Machine-learning estimates, not calculations

formula & case & method & remark & thermodynamic charge transition level (+1/-1) from the valence band [eV] \\
\hline
monoclinic HfO2 & F atom occupying an O site beside C substituting for Hf & surrogate HSE06 & shallow levels aren't counted & 4 \\